Surrogate-model predictions

Within ML-estimated r²SCAN+rVV10, P63mc BeO(0001)A on R-3 Te4O9(0001) is found to have a work of separation of 0.7 J/m².
Within ML-estimated r²SCAN+rVV10, the hexagonal Ru(10-10)/trigonal La2O3(01-11) interface (remark: this method failed a lab check: work of separation) is found to have a work of separation of 1.6 J/m².
Within ML-estimated r²SCAN+rVV10, P4/mmm TiAl(110) on Pa-3 CuS2(100) is found to have a work of separation of 3.7 J/m².
the WSi-terminated W5Si3(110)–Ir(111) interface was studied in ML-estimated r²SCAN+rVV10 (remark: this method has passed no lab check, and failed one on pairs that react), where its work of separation equals 5.1 J/m².
Within ML-estimated r²SCAN+rVV10, the cubic YSe(100)/tetragonal Mo3B2(110) interface is found to have a work of separation of 2.5 J/m².
the tetragonal Pa(101)/orthorhombic TiSi(001) interface was studied in ML-estimated r²SCAN+rVV10, where its work of separation equals 3.6 J/m².
Within ML-estimated r²SCAN+rVV10, the monoclinic HfTe3(001)/cubic InP(100) interface (remark: this method failed a lab check: work of separation) is found to have a work of separation of 0.4 J/m².
the cubic Ni3Si(100)/tetragonal Mo2B(001) interface was studied in ML-estimated r²SCAN+rVV10, where its work of separation equals 5.8 J/m².